Neither calculated nor measured, every value below is a machine-learned model's estimate of what the named method would find. Some random noise has been added.

Our estimated HSE06 estimate of the neutral-state binding energy for an adsorbed H atom directly beside the Sc adatom in 1L tungsten disulfide is 2.9 eV.
Density functional theory with estimated HSE06 puts the binding energy Eb for neutral pair from neutral constituents (isolated defects minus complex) for the Zr–Ni complex (Zr_Mg–Ni_i) in MgO (Fm-3m) at 1.59 eV.
The predicted binding energy (positive if they attract) (between neutral defects) for a manganese–sulfur defect pair (MnGa–SN) in gallium(III) nitride (GaN), using estimated HSE06, is 1.36 eV.
The predicted binding energy (positive if they attract) (between neutral defects) for a P dopant on a Si site complexed with Sc in an interstitial position (P_Si–Sc_i) in ZrSiO4 (I4_1/amd), using estimated HSE06, is 0.74 eV.
The estimated HSE06 association energy (neutral pair from neutral constituents, > 0 is attractive) for a vacancy of Al next to Se on As's site in zinc-blende AlAs (F-43m) is 2.60 eV.
Using estimated HSE06, we find that the Eb for neutral defects (positive = bound) for a defect pair of the Ga vacancy and a Nb-on-Ga substitution in zinc blende GaSb (F4̄3m) is about 1.20 eV.
Applied to As incorporated on the Zn sublattice neighboring Sb incorporated on the Te sublattice in ZnTe (zinc telluride) (No. 216), estimated HSE06 gives the pair binding energy for neutral defects (positive means attraction) as 1.9 eV.
The estimated HSE06 result for the binding energy (positive if they attract) (between neutral defects) of the H_i–Cu_Ga pair in zinc-blende gallium monoarsenide is about 1.6 eV.
Note on C on Ge's site next to N on O's site in rutile GeO2 (P42/mnm): binding energy Eb (positive = bound) for neutral defects with estimated HSE06 is about 1.52 eV.
With the estimated HSE06 functional, the pairing energy (neutral defects, > 0 is attractive) for a pair made of a magnesium-for-tungsten substitution and an oxygen interstitial in 2H-WSe₂ (P6₃/mmc) works out to 1.0 eV.
Method: estimated HSE06; property: E_b for neutral pair from neutral constituents (positive if bound); structure: a Hf–vacancy defect pair (Hf_{Ga}–V_{Ga}) in zinc blende GaSb; value: about 0.8 eV.
Within the estimated HSE06 approximation, the pairing energy (neutral defects, isolated defects minus complex) for As on W's site next to interstitial Sc in 2H-WS2 (P63/mmc) takes the value about 2.05 eV.
For reference, the estimated HSE06 binding energy of the complex (neutral defects, energy released on pairing) for a nearest-neighbor S_O–Nb_Mg pair in B1 magnesia is about 0.53 eV.
In the estimated HSE06 description of Se substituting for N complexed with a W interstitial defect in wurtzite AlN (No. 186), the association energy (positive if bound) for neutral defects is about 0.1 eV.
Density functional theory with estimated HSE06 puts the binding energy (positive if they attract) (between neutral defects) for a Nb–Cr defect pair (Nbᵢ–Cr_Al) in rhombohedral perovskite lanthanum aluminate at 1.9 eV.
The E_b for neutral pair from neutral constituents (energy cost of separating the pair) obtained with estimated HSE06 for Br on N's site next to interstitial Pt in wurtzite AlN (P63mc) is 0.5 eV.
In estimated HSE06, the E_b for neutral pair from neutral constituents (positive if bound) associated with an antimony–magnesium defect pair (SbGe–MgGe) in rutile GeO2 is 3.80 eV.
With estimated HSE06, the association energy (> 0 is attractive) for neutral defects for the complex formed by the vanadium interstitial and a Se substitutional on O in α-quartz germanium dioxide (P3<sub>1</sub>21) is about -0.16 eV.
